All values below are estimates from a machine-learned model of what the named method would give, not calculations or measurements. Some random noise has been added.

Method: estimated r2SCAN; property: interface segregation energy (referenced to the dopant inside the semiconductor, negative if the best interface site attracts it); structure: an interstitial Mo atom at the interface between Sn (white tin) and Si(110) (remark: an idealized interface); value: -2.1 eV.
This section concerns the Zn/Si(001) interface with W at an interstitial site (remark: an idealized interface), whose segregation energy (final minus initial energy as the dopant leaves the semiconductor interior for the best interface site) in estimated r2SCAN is about -1.6 eV.
The energy of segregation (dopant at the optimal interface site minus dopant in the semiconductor) that estimated r2SCAN assigns to Sn on the Si sublattice located at the Si(001)/VN boundary (remark: an idealized interface) is -0.41 eV.
The estimated r2SCAN result for the interface segregation energy (referenced to the dopant inside the semiconductor, negative if the best interface site attracts it) of a substitutional Sn atom at the Ge(001) face beneath a layer of Ir2Si (remark: an idealized interface) is -0.5 eV.
With exchange and correlation described by estimated r2SCAN, the best-site segregation energy (interface minus semiconductor interior) for a single Mg atom replacing Ge placed at the amorphous Lu0.8Nb0.2O1.7-on-Ge(001) interface (remark: an idealized interface; a learned potential made the glass) is -2.5 eV.
The table lists the estimated r2SCAN minimum segregation energy (interface minus semiconductor interior, at the most favourable site) for Ca on SiGe(110) with the Se_Si substitutional defect at the interface (remark: an idealized interface) as about -2.3 eV.
The value we adopt for the estimated r2SCAN interface segregation energy of an extra Au atom between lattice sites in the interfacial region of Y3Si5/Ge(110) (remark: an idealized interface) is -3.2 eV.
Q: What is the estimated r2SCAN interfacial segregation energy (energy at the preferred interface site, taking the semiconductor interior as zero) for the Bi-on-Si substitution placed at the amorphous Y2O3-on-Si(001) interface (remark: an idealized interface; a learned potential made the glass)? A: -0.2 eV.
Here the segregation energy (minimum dopant energy over interface sites minus its energy within the semiconductor) for the Mn_i defect in the interfacial region of amorphous Al2Hf2O7/Si(001) (remark: an idealized interface; a learned potential made the glass) is given by estimated r2SCAN as about -0.43 eV.
Going by estimated r2SCAN, the segregation energy (minimum dopant energy over interface sites minus its energy within the semiconductor) for interstitial F at the junction of Ta3Sn and Si(110) (remark: an idealized interface) should be -1.22 eV.
Our estimated r2SCAN estimate of the segregation energy (best interface site versus semiconductor bulk, negative values favour pile-up) for an extra C atom between lattice sites at the interface of RhSn2 on Si(001) (remark: an idealized interface) is about -2.63 eV.
For Mo at an interstitial site at the buried interface of ErAs-covered Ge(110) (remark: an idealized interface), the segregation energy per dopant atom at the estimated r2SCAN level of theory is -2.4 eV.
Q: What is the estimated r2SCAN segregation energy (final minus initial energy as the dopant leaves the semiconductor interior for the best interface site) for an interstitial Zr atom at the plane of contact between IrGe and Si(111) (remark: an idealized interface)? A: -3.33 eV.
According to estimated r2SCAN, the energy of segregation (dopant at the optimal interface site minus dopant in the semiconductor) for the B_i defect located at the Si(001)/Ni3Sb boundary (remark: an idealized interface) equals about -3.29 eV.
Result for an interface between Er5Si3 and Si(001) containing a single S interstitial (remark: an idealized interface), estimated r2SCAN level, best-site segregation energy (interface minus semiconductor interior): -6.28 eV.
At the estimated r2SCAN level, the interface segregation energy for Sn on the Si sublattice at the buried interface of CuSe2 (relaxed from COD 4105298)-covered Si(001) (remark: an idealized interface) is -0.29 eV.
